Learned estimates of DFT results (not calculations).

At the ML-r2SCAN+rVV10 level, the 1T-TaSe₂–ML PbI₂ interface shows an unrelaxed separation energy per unit area of 0.2 J m⁻².